# Learned estimates of DFT results for materials that may not exist (not first-principles results)

When HfTaON glass (35.4 at.% Hf, 3.9 at.% Ta, 20.6 at.% O and 40 at.% N) is calculated with ML-r2SCAN (remark: a learned potential made the glass), the static dielectric constant ε0 is 26.4.
When tantalum barium boron germanium oxide glass (Ba/(Ta+Ba+B+Ge) = 0.22, B/(Ta+Ba+B+Ge) = 0.14, Ge/(Ta+Ba+B+Ge) = 0.08) is calculated with ML-r2SCAN (remark: a learned potential made the glass), the static dielectric constant ε0 is 14.4.
When aluminum lanthanum calcium oxide glass (La/(Al+La+Ca) = 0.22, Ca/(Al+La+Ca) = 0.19) is calculated with ML-r2SCAN (remark: a learned potential made the glass), the static dielectric constant ε0 is 12.9.
When scandium silicon aluminum oxide glass (Si/(Sc+Si+Al) = 0.38, Al/(Sc+Si+Al) = 0.17) is calculated with ML-r2SCAN (remark: a learned potential made the glass), the static dielectric constant ε0 is 10.2.